formula	symmetry	functional	Young's modulus [GPa]
La₃Y₃Zn₄Pd₄Au₄	P1	ML-r2SCAN+rVV10	61